Predictions of a model fitted to DFT for real and hypothetical materials.

| Crystal | Symmetry | Method | Predicted band gap [eV] |
|---|---|---|---|
| Mg3Zn2 | Immm, #71 | ML-r²SCAN | 0.00 |
| LiTa6Cu2S14 | C2/m, #12 | ML-r²SCAN | 0.00 |
| Ba6Cu2N | P21/c | ML-r²SCAN | 0.00 |
| Al2HgW6S19 | I-42m, #121 | ML-r²SCAN+rVV10 | 1.40 |